Predictions of a model fitted to DFT for known or invented materials:

[ML-r²SCAN] Mg3Ti4La in R-3m: formation energy with spin-orbit coupling = 0.14 eV/atom
[ML-r2SCAN+U] monoclinic O16 P4 Ru3 Sb1 in Pm, No. 6: net magnetic moment = 0.037 μB/atom